Approximate values from a learned model for real and hypothetical materials (not simulated directly)

an ML model of a dielectric-dependent hybrid + spin-orbit coupling run on LaScO₃/KTa₀.₂₅Sb₀.₇₅O₃ interface on NdScO₃(001) (remark: this method failed a lab check) finished: valence band lineup (first layer measured from the second layer) = 0.37 eV
an ML model of a dielectric-dependent hybrid + spin-orbit coupling run on β-AlGaO₃/β-Al₀.₂₅In₀.₂₅Ga₁.₅O₃ interface on β-Al₀.₅In₀.₂₅Ga₁.₂₅O₃(010) (remark: this method failed a lab check) finished: valence band lineup (first layer measured from the second layer) = -0.02 eV
an ML model of a dielectric-dependent hybrid + spin-orbit coupling run on NaTaO₃/KTaO₃ interface on Na₀.₅Ag₀.₅SbO₃(001) (remark: this method failed a lab check) finished: valence band lineup (first layer measured from the second layer) = -0.10 eV
an ML model of a dielectric-dependent hybrid + spin-orbit coupling run on PbZr₀.₂₅Ti₀.₇₅O₃/SrSnO₃ interface on PbZr₀.₅Sn₀.₅O₃(001) (remark: this method failed a lab check) finished: valence band lineup (first layer measured from the second layer) = 1.55 eV
an ML model of a dielectric-dependent hybrid + spin-orbit coupling run on KNbO₃/PbSnO₃ interface on SrTiO₃(001) (remark: this method failed a lab check) finished: valence band lineup (first layer measured from the second layer) = -0.56 eV
an ML model of a dielectric-dependent hybrid + spin-orbit coupling run on K₀.₅Na₀.₅TaO₃/K₀.₅Na₀.₅NbO₃ interface on Ba₀.₅Sr₀.₅Hf₀.₂₅Sn₀.₇₅O₃(001) (remark: this method failed a lab check) finished: valence band lineup (first layer measured from the second layer) = -0.20 eV
an ML model of a dielectric-dependent hybrid + spin-orbit coupling run on BaHf0.75Ti0.25O3/BaSn0.5Ge0.5O3 on KTaO3(001) (remark: this method failed a lab check) finished: valence band lineup (first layer measured from the second layer) = -0.11 eV
an ML model of a dielectric-dependent hybrid + spin-orbit coupling run on PbTiO₃/BiGaO₃ interface on NdGaO₃(001) (remark: this method failed a lab check) finished: valence band lineup (first layer measured from the second layer) = 0.26 eV
an ML model of a dielectric-dependent hybrid + spin-orbit coupling run on LaAl₀.₂₅Lu₀.₇₅O₃/NaSbO₃ interface on SrHf₀.₂₅Ti₀.₇₅O₃(001) (remark: this method failed a lab check) finished: valence band lineup (first layer measured from the second layer) = 1.12 eV
an ML model of a dielectric-dependent hybrid + spin-orbit coupling run on Ba₀.₅Pb₀.₅Hf₀.₂₅Ti₀.₇₅O₃/KNbO₃ interface on LSAT(001) (remark: this method failed a lab check) finished: valence band lineup (first layer measured from the second layer) = 1.01 eV
an ML model of a dielectric-dependent hybrid + spin-orbit coupling run on BaTi₀.₅Ge₀.₅O₃/Y₀.₅Bi₀.₅ScO₃ interface on KTaO₃(001) (remark: this method failed a lab check) finished: valence band lineup (first layer measured from the second layer) = -0.90 eV
an ML model of a dielectric-dependent hybrid + spin-orbit coupling run on SrHfO₃/KTaO₃ interface on SrTiO₃(001) (remark: this method failed a lab check) finished: valence band lineup (first layer measured from the second layer) = -0.05 eV
an ML model of a dielectric-dependent hybrid + spin-orbit coupling run on PbHf0.25Ge0.75O3/LaScO3 on LaScO3(001) (remark: this method failed a lab check) finished: valence band lineup (first layer measured from the second layer) = 0.78 eV
an ML model of a dielectric-dependent hybrid + spin-orbit coupling run on β-AlIn₀.₂₅Ga₀.₇₅O₃/β-Ga₂O₃ interface on β-In₂F₃(010) (remark: this method failed a lab check) finished: valence band lineup (first layer measured from the second layer) = -0.10 eV
an ML model of a dielectric-dependent hybrid + spin-orbit coupling run on PbTiO₃/CaTiO₃ interface on LaAlO₃(001) (remark: this method failed a lab check) finished: valence band lineup (first layer measured from the second layer) = 1.38 eV
an ML model of a dielectric-dependent hybrid + spin-orbit coupling run on β-Al₀.₅In₀.₂₅Ga₁.₂₅O₃/β-AlIn₀.₂₅Ga₀.₇₅O₃ interface on β-Al₁.₅In₀.₂₅Ga₀.₂₅O₃(001) (remark: this method failed a lab check) finished: valence band lineup (first layer measured from the second layer) = 0.21 eV